Values estimated by a neural network for known or invented materials (not first-principles results)

## Cd5Se4S (I-4)
ML-r²SCAN results
predicted band gap: 1.15 eV

## PbDyCuSe3 (Pnma, #62), (210) surface plane
ML-r²SCAN results
remark: 4f levels left out
ionization potential: 4.86 eV

## HgGeF6 (R-3, #148), (10-11) surface plane, from the bulk band edges
ML-HSE results
ionization potential: 10.95 eV

## amorphous Si94B6 oxynitride with 30% N
ML-r²SCAN results
remark: a learned potential made the glass
static dielectric constant: 4.96

## YbMg2InRe2Pd8 (P3m1, #156), (11-21) surface plane
ML-r²SCAN results
adsorption energy of S by r2SCAN: -2.45 eV

## Zn2Si2AsP3 (C2, #5), Zr_Zn
ML-HSE results
remark: further charges may be stable
transition level above valence band (+1/0): 1.39 eV

## Hf2TiGa2 (P4/mbm, #127)
ML-r²SCAN results
formation energy: -0.51 eV per atom

## Ba6Mn3Nb5InAg2 (Immm)
ML-r²SCAN results
predicted band gap: 0.00 eV

## CoF3 (Pm-3m)
ML-r²SCAN+U results
hole mass: 4.7 m_e

## Co2GeS4 (Pmn21), at 300 K
ML-r²SCAN results
isotopically pure lattice thermal conductivity: 8.9 W/(m K)

## TlVO(SO4)2 (P212121, #19), Zr_V, growth conditions most conducive to defect formation
ML-r²SCAN with HSE06 band edges results
remark: further charges may be stable
formation energy with Fermi level in mid gap: 2.12 eV

## orthorhombic BaCu2Se2, Vac_Ba
ML-HSE results
remark: further charges may be stable
transition level above valence band (0/-1): 0.04 eV

## tetragonal VNi3 (001)/rhombohedral Al6Ge5 (11-20) stack
ML-r²SCAN+rVV10 with HSE06 band edges results
remark: this method failed a lab check
electron barrier: 0.64 eV

## BaAg2SnSeS3 (P1, #1), Nb_Sn
ML-r²SCAN+rVV10 with HSE06 band edges results
remark: further charges may be stable
transition level above valence band (0/-1): 1.02 eV

## La6ZnGe2 (Immm, #71)
ML-r²SCAN results
formation energy: -0.52 eV per atom

## Ag2CdO2 (C2/m)
ML-HSEsol results
electronic permittivity: 5.65

## Hf2Ga3 on BAs(001)
ML-r²SCAN results
interface energy: 0.98 J/m²

## HfSiS contact to PbI2 monolayer
ML-r²SCAN+rVV10 results
unrelaxed work of separation: 0.23 J/m²

## non-crystalline Ge–P–Se (28 at.% Ge, 3 at.% P and 69 at.% Se)
ML-r²SCAN+rVV10 results
remark: a learned potential made the glass
formation energy: -0.16 eV/atom

## Ca3Ga2P4 (P21212)
ML-r²SCAN+rVV10 results
mean linear thermal expansion at 300 K: 12.1 ppm/K

## Ti (0001) on a wurtzite-type BeO (10−10) substrate
ML-r²SCAN+rVV10 with HSE06 band edges results
electron barrier: 4.59 eV

## K4Ba2GeP4 (Cc, #9), K/Ge site exchange, charge: 0
ML-r²SCAN+rVV10 results
energy to exchange two nearby atoms: 2.37 eV

## In0.75Al0.25As/InP on GaAs(001)
ML-HSE06 + spin-orbit coupling results
remark: this method failed a lab check
hole barrier from the first layer into the second: 0.44 eV

## BiAl0.75Ga0.25O3/LaAlO3 heterojunction, pseudomorphic on SrTiO3(001)
an ML model of a dielectric-dependent hybrid + spin-orbit coupling results
remark: this method failed a lab check
hole barrier from the first layer into the second: 0.83 eV